Estimated by a model fitted to DFT

## CaCO₃(10-14) covered by WSi₂(101)
surrogate r2SCAN+rVV10 results
remark: this method failed a lab check: work of separation
work of interfacial separation: 0.67 J m⁻²

## Nb(100) covered by MgAg(111)
surrogate r2SCAN+rVV10 results
work of interfacial separation: 2.91 J m⁻²